ML-r2SCAN+rVV10 gives a neutral vacancy on the Se sublattice in Tl2PbSiSe6 [#157] (Se-rich conditions) a defect formation enthalpy ΔH_f of 0.7 eV. ML-r2SCAN gives a neutral vacancy on the Ru sublattice in Pd2RuGa [#194] (Ru-rich conditions) a defect formation enthalpy ΔH_f of 0.5 eV. ML-r2SCAN gives a neutral Zr vacancy in ZrRuB [F-43m] (Zr-rich) a defect formation enthalpy ΔH_f of 3.0 eV. ML-r2SCAN predicts that a neutral Ba vacancy in Y2BaRhO6 [P21/c] (Ba-rich) has a defect formation enthalpy ΔH_f of 6.9 eV. ML-r2SCAN predicts that a neutral vacancy on the P sublattice in triplite (Mn2(PO4)F) (P-rich conditions) has a defect formation enthalpy ΔH_f of 10.5 eV. ML-r2SCAN gives a neutral vacancy on the Nb sublattice in Nb21Se8 [#87] (Nb-rich conditions) a defect formation enthalpy ΔH_f of 0.4 eV. ML-r2SCAN predicts that a neutral Ca vacancy in CaAu2Zn10 [Fmmm] (Ca-rich) has a defect formation enthalpy ΔH_f of 2.9 eV. ML-r2SCAN+rVV10 gives a neutral single vacancy in Se [#152] (Se-rich conditions) a defect formation enthalpy ΔH_f of 1.1 eV. ML-r2SCAN predicts that a neutral Ge vacancy in SnGe3 [P-4m2] (Ge-rich) has a defect formation enthalpy ΔH_f of 2.1 eV. ML-r2SCAN+rVV10 predicts that a neutral vacancy on the Sc sublattice in Sc8As3Se5 [#139] (Sc-rich conditions) has a defect formation enthalpy ΔH_f of 1.2 eV. ML-r2SCAN gives a neutral vacancy on the Mn sublattice in TaMnCo2 [#225] (Mn-rich conditions) a defect formation enthalpy ΔH_f of 2.4 eV. ML-r2SCAN+rVV10 predicts that a neutral Se vacancy in Si2Tc3As4WSe16 [P3] (Se-rich) has a defect formation enthalpy ΔH_f of 2.0 eV. ML-r2SCAN predicts that a neutral vacancy on the Fe sublattice in Hf2Fe3Si [#194] (Fe-rich conditions) has a defect formation enthalpy ΔH_f of 2.8 eV. ML-r2SCAN+rVV10 predicts that a neutral vacancy on the Te sublattice in BiPoTe [#62] (Te-rich conditions) has a defect formation enthalpy ΔH_f of 1.1 eV. ML-r2SCAN gives a neutral vacancy on the C sublattice in Y(CN2)F [#11] (C-rich conditions) a defect formation enthalpy ΔH_f of 3.3 eV. ML-r2SCAN predicts that a neutral vacancy on the Te sublattice in Ca8As2Te5 [#12] (Te-rich conditions) has a defect formation enthalpy ΔH_f of 4.3 eV. ML-r2SCAN predicts that a neutral P vacancy in ZrP2O7 [Pa-3] (P-rich) has a defect formation enthalpy ΔH_f of 13.0 eV. ML-r2SCAN predicts that a neutral vacancy on the Y sublattice in YScPd2Bi2 [#6] (Y-rich conditions) has a defect formation enthalpy ΔH_f of 3.4 eV. ML-r2SCAN predicts that a neutral vacancy on the Zr sublattice in MgZrTi2 [#99] (Zr-rich conditions) has a defect formation enthalpy ΔH_f of 2.2 eV. ML-r2SCAN predicts that a neutral O vacancy in PbMgFe2O6 [R3] (O-rich) has a defect formation enthalpy ΔH_f of 2.2 eV. ML-r2SCAN gives a neutral vacancy on the Pd sublattice in Ba2Li18Tl2Si3Pd8 [#166] (Pd-rich conditions) a defect formation enthalpy ΔH_f of 1.6 eV. ML-r2SCAN gives a neutral vacancy on the Co sublattice in CoPt7 [#225] (Co-rich conditions) a defect formation enthalpy ΔH_f of 0.9 eV. ML-r2SCAN predicts that a neutral vacancy on the Zn sublattice in ZnSe2 [#205] (Zn-rich conditions) has a defect formation enthalpy ΔH_f of 1.8 eV. ML-r2SCAN predicts that a neutral vacancy on the Ge sublattice in NbMnGe [#62] (Ge-rich conditions) has a defect formation enthalpy ΔH_f of 3.1 eV.